Values estimated by a neural network for materials that may not exist (not calculations)

Calculations on La2Mg2AlZnPt2 (P-6m2) with ML-r2SCAN yield a cohesive energy with spin-orbit coupling of 4.1 eV/atom.

Calculations on tetragonal Ti<sub>2</sub>CrAl (#129) with ML-r2SCAN yield a cohesive energy with spin-orbit coupling of 4.2 eV/atom.

Calculations on hexagonal Ba<sub>3</sub>B<sub>5</sub> (#189) with ML-r2SCAN yield a cohesive energy with spin-orbit coupling of 4.8 eV/atom.

With ML-r2SCAN, we obtain for Gd7Co2As2 (Imm2) a cohesive energy with spin-orbit coupling of 4.4 eV/atom.

Calculations on orthorhombic PdZnIn (#63) with ML-r2SCAN yield a cohesive energy with spin-orbit coupling of 3.0 eV/atom.

Calculations on monoclinic Ba<sub>2</sub>PdAu (#11) with ML-r2SCAN yield a cohesive energy with spin-orbit coupling of 3.6 eV/atom.

With ML-r2SCAN, we obtain for Zr7TiCo8Ir8 (Pca21) a cohesive energy with spin-orbit coupling of 6.1 eV/atom.

Calculations on hexagonal SrPd<sub>4</sub>Ga<sub>6</sub> (#187) with ML-r2SCAN yield a cohesive energy with spin-orbit coupling of 3.8 eV/atom.

With ML-r2SCAN, we obtain for monoclinic Sr<sub>3</sub>CeZnAg<sub>4</sub>Sn (#3) a cohesive energy with spin-orbit coupling of 2.9 eV/atom.

With ML-r2SCAN, we obtain for cubic Mg<sub>3</sub>Sc<sub>3</sub>In<sub>5</sub>Sn<sub>3</sub>Rh<sub>3</sub>Au<sub>3</sub> (#216) a cohesive energy with spin-orbit coupling of 3.8 eV/atom.

With ML-r2SCAN, we obtain for Zr2N2Se (Immm) a cohesive energy with spin-orbit coupling of 6.5 eV/atom.

Calculations on tetragonal Nb<sub>3</sub>Te<sub>2</sub> (#139) with ML-r2SCAN+rVV10 yield a cohesive energy with spin-orbit coupling of 5.3 eV/atom.

With ML-r2SCAN, we obtain for monoclinic Zr<sub>2</sub>In<sub>8</sub>Ga (#12) a cohesive energy with spin-orbit coupling of 3.1 eV/atom.

Calculations on O (Cmmm) with ML-r2SCAN+rVV10 yield a cohesive energy with spin-orbit coupling of 3.5 eV/atom.

Calculations on orthorhombic CoMn<sub>3</sub> (#65) with ML-r2SCAN yield a cohesive energy with spin-orbit coupling of 3.7 eV/atom.

Calculations on monoclinic ordered Na<sub>0.2</sub>Li<sub>0.8</sub>Cl (#12) with ML-r2SCAN+rVV10 yield a cohesive energy with spin-orbit coupling of 3.5 eV/atom.

Calculations on monoclinic AlGa<sub>2</sub>FeNi<sub>8</sub> (#4) with ML-r2SCAN yield a cohesive energy with spin-orbit coupling of 4.5 eV/atom.

Calculations on ZrVIr (Pnma) with ML-r2SCAN yield a cohesive energy with spin-orbit coupling of 6.3 eV/atom.

With ML-r2SCAN, we obtain for Sn3S6O6N8 (Pccn) a cohesive energy with spin-orbit coupling of 3.9 eV/atom.

Calculations on SnV4S8 (F-43m) with ML-r2SCAN+rVV10 yield a cohesive energy with spin-orbit coupling of 4.7 eV/atom.

Calculations on tetragonal Li<sub>8</sub>N<sub>2</sub>Se (#109) with ML-r2SCAN yield a cohesive energy with spin-orbit coupling of 3.0 eV/atom.

Calculations on monoclinic YGe<sub>2</sub>AsW (#11) with ML-r2SCAN yield a cohesive energy with spin-orbit coupling of 4.8 eV/atom.

Calculations on tetragonal La<sub>2</sub>YZnAg (#84) with ML-r2SCAN yield a cohesive energy with spin-orbit coupling of 3.5 eV/atom.

Calculations on triclinic V<sub>3</sub>Sb(AsO<sub>4</sub>)<sub>6</sub> (#1) with ML-r2SCAN yield a cohesive energy with spin-orbit coupling of 4.6 eV/atom.

Calculations on monoclinic Mn<sub>21</sub>Al<sub>38</sub>MoPt<sub>9</sub> (#11) with ML-r2SCAN yield a cohesive energy with spin-orbit coupling of 4.2 eV/atom.

With ML-r2SCAN, we obtain for orthorhombic K<sub>2</sub>Zn<sub>5</sub>P<sub>4</sub> (#63) a cohesive energy with spin-orbit coupling of 2.6 eV/atom.

Calculations on tetragonal Ta<sub>4</sub>NiGa (#124) with ML-r2SCAN yield a cohesive energy with spin-orbit coupling of 6.6 eV/atom.

With ML-r2SCAN, we obtain for Ba3Ra3V2SeO14 (P321) a cohesive energy with spin-orbit coupling of 5.4 eV/atom.

Calculations on tetragonal La<sub>2</sub>Cu<sub>3</sub>Ga<sub>4</sub>Al (#115) with ML-r2SCAN yield a cohesive energy with spin-orbit coupling of 4.0 eV/atom.

Calculations on trigonal Cs<sub>2</sub>SnSb<sub>2</sub>Se<sub>6</sub> (#147) with ML-r2SCAN+rVV10 yield a cohesive energy with spin-orbit coupling of 3.1 eV/atom.

With ML-r2SCAN, we obtain for MoRh2P3 (Cmmm) a cohesive energy with spin-orbit coupling of 5.0 eV/atom.

With ML-r2SCAN, we obtain for monoclinic LaScNi<sub>7</sub>BAu (#11) a cohesive energy with spin-orbit coupling of 4.9 eV/atom.